## V2Sb24O41 (space group P222, orthorhombic), paired Sb-on-V and V-on-Sb antisites, charge: 0
ML-r²SCAN results
formation energy of a close antisite pair: 1.33 eV

## amorphous (Ta2O5)0.374(Al2O3)0.252(HfO2)0.374
ML-r2SCAN+rVV10 results
remark: a learned potential made the glass
formation energy: -3.23 eV/atom

## Zn2CoO4 (space group P21/c, monoclinic), (112) surface plane
an ML model of the study of adsorption in HSE06 (starting from r2SCAN's structures) results
HSE06 adsorption energy of OH: 1.01 eV

## cubic CdSe (110) deposited on orthorhombic Gd3GaO6 (110)
ML-r2SCAN+rVV10 results
remark: this method failed a lab check
interface separation energy: 0.67 J m⁻²

## Y3Fe2Mo12N13 (space group I4/m, tetragonal)
ML-r²SCAN results
G-modulus: 137 GPa

## Y16Zr15GeO56 (space group R-3m, rhombohedral)
ML-r²SCAN results
CBM effective mass: 1.05 m_e

## NaTl2In3I6 (space group C2/m, monoclinic)
ML-r2SCAN+rVV10 results
CBM effective mass: 0.34 m_e

## TaO3 (space group P21, monoclinic)
ML-HSE06+D3 results
heat of formation: -2.56 eV/atom

## Ti3SnO7 (space group P-1, triclinic)
ML-r²SCAN results
bulk modulus B_0: 127 GPa

## ordered Mg0.125Cd0.875Te (space group F-43m, cubic), lithium on the magnesium site (LiMg)
ML-r2SCAN+rVV10 with HSE06 band edges results
remark: further charges may be stable
acceptor ionization energy (0/-): 0.07 eV

## 1L BiOI contacted by Ti2CCl2
ML-r2SCAN+rVV10 with HSE06 band edges results
remark: this method failed a lab check
n-type barrier height: -0.04 eV

## Im-3m V(100) on Pnma MoO3(100)
ML-r2SCAN+rVV10 results
remark: this method failed a lab check
interface separation energy: 4.49 J m⁻²